These calculated values have been blurred a little, so none is exact.

Going by approximate DFT-r2SCAN, the dopant–vacancy binding energy (positive for a bound pair) for diffusion of Au-site Zn via Au vacancies in fcc gold should be about 0.11 eV.
Going by approximate HSE06 with spin–orbit coupling, the conduction band lineup (second layer measured from the first layer) for the GaAsP (P content 37.5%)–GaAsP (P content 25%) heterointerface, pseudomorphic on GaAs(001) should be 0.09 eV.
The binding energy of the complex (Fermi level in the middle of the gap, > 0 is attractive) obtained with approximate DFT-HSE06 for Ga on Si's site next to S on C's site in 4H-SiC (P63mc) is about 1.15 eV.
For the donor ionization energy (0/1+) for Al substituting for La paired with F substituting for O in hexagonal lanthanum oxide (P-3m1, no. 164), the approximate DFT-HSE06 value is about 0.3 eV.
Within the approximate DFT-HSE06 approximation, the metastable (2−/1−) charge transition level below the CBM for Hf substituting for Zr paired with Mg substituting for Zr in monoclinic zirconia takes the value 4.01 eV.
Approximate DFT-HSE06 binding energy of the complex (C<sub>N</sub>[4+] + Mg<sub>Al</sub>[0] -> (C<sub>N</sub>-Mg<sub>Al</sub>)[4+], > 0 is attractive) for C substituting for N paired with Mg substituting for Al in wurtzite aluminum nitride (P6<sub>3</sub>mc, no. 186) (remark: C_N–Mg_Al(+4) can rearrange into a lower defect; C_N–Mg_Al(+4) may not be converged; C_N(+4) may not be converged): about 2.64 eV.
The entry for diffusion of Cu-site W via Cu vacancies in fcc copper records the approximate DFT-r2SCAN activation energy of the diffusion coefficient as about 2.3 eV.
The approximate HSE06 with spin–orbit coupling conduction band lineup (second layer measured from the first layer) for the germanium–ZnSTe (Te content 25%) heterointerface, pseudomorphic on GaAs(110) (remark: this method failed a lab check: barrier for electrons) is about 0.21 eV.
In approximate r2SCAN (VASP, relaxed), the electron injection barrier shift associated with a substitutional selenium impurity at the amorphous-Ti<sub>0.50</sub>Si<sub>0.50</sub>-on-Si contact (sample 23, atomic plane 2, Si site 4, first shell of 2 Ti and 3 Si) is about -0.36 eV.
Estimated partition energy in Si<sub>0.5</sub>Ge<sub>0.5</sub> relative to Si for P_Ge or P_Si at the Si<sub>0.5</sub>Ge<sub>0.5</sub>/Si(111) interface (1.95×10¹⁴ cm⁻²) (remark: the alloy is an ordered stand-in) (approximate DFT-HSE06): about 0.02 eV.
Note that the approximate DFT-r2SCAN acceptor ionization energy (1−/0) for Ca substituting for Hf paired with In substituting for Hf in monoclinic hafnium oxide (P2<sub>1</sub>/c, no. 14) (remark: the host may rearrange around Ca_Hf–In_Hf(0); the host may rearrange around Ca_Hf–In_Hf(-1)) is about 0.12 eV.
For O in place of N at the interface of In0.25Ga0.75N on GaN(0001) (0.95×10¹⁴ per cm²), the ΔE<sub>seg</sub> (GaN bulk → interface) at the approximate DFT-r2SCAN level of theory is -0.5 eV.
The approximate DFT-r2SCAN value of the GB segregation energy at the energetically preferred site for O in Au at 550 K is about -0.64 eV.
The segregation energy relative to bulk silicon that approximate DFT-r2SCAN assigns to the Cu interstitial at the interface between Si<sub>0.75</sub>Ge<sub>0.25</sub> and the Si(001) substrate (0.84×10¹⁴ cm⁻²) (remark: the alloy is an ordered stand-in) is -0.03 eV.
The short answer is that the approximate DFT-r2SCAN dopant–vacancy binding energy (positive for a bound pair) for diffusion of Pt-site Mg via Pt vacancies in fcc platinum is about -0.09 eV.
